# A fitted model's guesses for possibly hypothetical materials (not first-principles results)

According to ML-DFT-r2SCAN, Li4Lu3In4F25 (Cmmm) (at 300 K) has a four phonon percent of heat carrying phonons scattering of 11.8.
At the ML-DFT-r2SCAN level, SrTiF6 (P21/c) (at 300 K) shows a four phonon percent of heat carrying phonons scattering of 26.7.
At the ML-r²SCAN+U level, CrSbO4 (Cmmm) (at 300 K) shows a four phonon percent of heat carrying phonons scattering of 3.63.
According to ML-DFT-r2SCAN, Ca4Nb5Cd6Sb5O35 (P4122) (at 300 K) has a four phonon percent of heat carrying phonons scattering of 11.5.
According to ML-DFT-r2SCAN, Nb4Cu5Sb5 (I-4) (at 300 K) has a four phonon percent of heat carrying phonons scattering of 2.85.
According to ML-r²SCAN+U, La3AsO6 (Cmc21) (at 300 K) has a four phonon percent of heat carrying phonons scattering of 10.4.
At the ML-DFT-r2SCAN level, SrCa2Br2F4 (I4/mmm) (at 300 K) shows a four phonon percent of heat carrying phonons scattering of 13.7.
According to ML-DFT-r2SCAN, EuCaB5O10 (P21/c) (at 300 K) has a four phonon percent of heat carrying phonons scattering of 6.7.
At the ML-r²SCAN+rVV10 level, AuSi2Se4 (C2/m) (at 300 K) shows a four phonon percent of heat carrying phonons scattering of 15.0.
According to ML-r²SCAN+U, NiSbNbO6 (P-31c) (at 300 K) has a four phonon percent of heat carrying phonons scattering of 5.02.
According to ML-r²SCAN+rVV10, K5AcY2UCr2Se12 (C2/m) (at 300 K) has a four phonon percent of heat carrying phonons scattering of 7.6.
According to ML-r²SCAN+rVV10, SrZn2S3 (Cc) (at 300 K) has a four phonon percent of heat carrying phonons scattering of 12.8.
According to ML-DFT-r2SCAN, Ba3NbCr4Sn2S13 (Cc) (at 300 K) has a four phonon percent of heat carrying phonons scattering of 7.2.
According to ML-DFT-r2SCAN, HoOCl (P4/nmm) (at 300 K) has a four phonon percent of heat carrying phonons scattering of 10.6.
At the ML-DFT-r2SCAN level, Tb2Hf2O5Se2 (I4/mmm) (at 300 K) shows a four phonon percent of heat carrying phonons scattering of 7.6.
According to ML-DFT-r2SCAN, RbErPbO4 (Pnma) (at 300 K) has a four phonon percent of heat carrying phonons scattering of 6.1.